Estimated by a model fitted to DFT

Calculations on Cmmm BiTi8O7(010) on P6/mmm LaZn5(10-10) with ML-estimated r2SCAN+rVV10 yield a separation work of 1.6 J m-2.

Calculations on the AuCu3-type TmIn3(100)/hexagonal TaB2(10-12) interface with ML-estimated r2SCAN+rVV10 yield a separation work of 3.1 J m-2.

With ML-estimated r2SCAN+rVV10, we obtain for In(101)/MoSi2(001) (remark: this method has passed no lab check, and failed one on pairs that react) an ideal work of separation (W_sep) of 1.7 J m-2.

Calculations on Ce(001)/α-cristobalite-structured SiO2(101) with ML-estimated r2SCAN+rVV10 (remark: this method failed a lab check: a work of adhesion's change between two substrates) yield an ideal work of separation (W_sep) of 0.4 J m-2.

Calculations on Fe(110)/Sr2TiO4(001) with ML-estimated r2SCAN+rVV10 (remark: this method failed a lab check: a work of adhesion's change between two substrates) yield an ideal work of separation (W_sep) of 1.1 J m-2.

With ML-estimated r2SCAN+rVV10, we obtain for Pt3Sn(111)/SnO2(110) (remark: this method failed a lab check: a work of adhesion's change between two substrates) an ideal work of separation (W_sep) of 1.4 J m-2.

With ML-estimated r2SCAN+rVV10, we obtain for the tetragonal TaMoN(001)/rhombohedral Ti5Al2C3(0001) interface a separation work of 3.5 J m-2.

With ML-estimated r2SCAN+rVV10, we obtain for the hexagonal Si3N4(10-10)/mullite-type Bi2Al4O9(010) interface a separation work of 2.6 J m-2.

Calculations on TiN(001)/MoC(10−10) with ML-estimated r2SCAN+rVV10 (remark: this method has passed no lab check, and failed one on pairs that react) yield an ideal work of separation (W_sep) of 2.3 J m-2.

Calculations on Ni(111)/HfSi2(101) with ML-estimated r2SCAN+rVV10 (remark: this method has passed no lab check, and failed one on pairs that react) yield an ideal work of separation (W_sep) of 4.1 J m-2.

Calculations on the orthorhombic TiGe2(010)/hexagonal Hf(0001) interface with ML-estimated r2SCAN+rVV10 yield a separation work of 3.5 J m-2.

Calculations on the cubic Ir(100)/monoclinic Ni3Sn4(100) interface with ML-estimated r2SCAN+rVV10 yield a separation work of 3.9 J m-2.

With ML-estimated r2SCAN+rVV10, we obtain for the cubic HfC(100)/tetragonal Ba4Sb2O(101) interface (remark: this method failed a lab check: work of separation) a separation work of 0.8 J m-2.

Calculations on the AlB2-type YSi2(11-20)/α-Ti2Se(010) interface with ML-estimated r2SCAN+rVV10 yield a separation work of 2.2 J m-2.

Calculations on Cu(001) on BaF2(111) (fluorite structure) with ML-estimated r2SCAN+rVV10 (remark: this method failed a lab check: a work of adhesion's change between two substrates) yield an ideal work of separation (W_sep) of 0.5 J m-2.

Calculations on the orthorhombic Cu2GeTe3(101)/δ-ZnCl2(100) interface with ML-estimated r2SCAN+rVV10 (remark: this method failed a lab check: work of separation) yield a separation work of 0.6 J m-2.

With ML-estimated r2SCAN+rVV10, we obtain for Fd-3m YNi2(110) on Pna21 CdP2(100) (remark: this method failed a lab check: work of separation) a separation work of 2.1 J m-2.

With ML-estimated r2SCAN+rVV10, we obtain for P4/nmm BaHCl(001) on I41/a SrAu2O4(112) a separation work of 0.6 J m-2.

Calculations on the hexagonal Mg(0001)/tetragonal Sn(100) interface with ML-estimated r2SCAN+rVV10 yield a separation work of 1.2 J m-2.

Calculations on the cubic ZrRh3(110)/cubic HoTl(110) interface with ML-estimated r2SCAN+rVV10 yield a separation work of 4.2 J m-2.

With ML-estimated r2SCAN+rVV10, we obtain for Pa-3 PdSb2(100) on R-3m CuAlO2(01-12) (remark: this method failed a lab check: work of separation) a separation work of 0.5 J m-2.

With ML-estimated r2SCAN+rVV10, we obtain for the orthorhombic BaCu2Se2(100)/trigonal Li2CeP2(0001) interface a separation work of 1.2 J m-2.

With ML-estimated r2SCAN+rVV10, we obtain for the orthorhombic Cu2SnTe3(101)/trigonal AgScSe2(0001) interface (remark: this method failed a lab check: work of separation) a separation work of 1 J m-2.

Calculations on P63/mmc Ti(0001) on F-43m ZnS(110) with ML-estimated r2SCAN+rVV10 (remark: this method failed a lab check: work of separation) yield a separation work of 2.7 J m-2.